Surrogate-model predictions

The Al_Hf-Fe_i pair in monoclinic HfO2 (P21/c) was studied in ML-estimated HSE06 (remark: shallow levels aren't counted), where its location of ε(0/-1) above the valence band edge equals 4.03 eV.